Rough figures, taken from calculations and perturbed at random

approximate HSE06 predicts that a complex of interstitial H and a N interstitial in 4H-SiC (remark: N_i can rearrange into a lower defect) has a fixed-charge binding energy (q = +1) of 1.66 eV.

approximate HSE06 gives Sc on Hf's site next to interstitial Li in monoclinic HfO2 a binding energy of the +1 complex of 0.68 eV.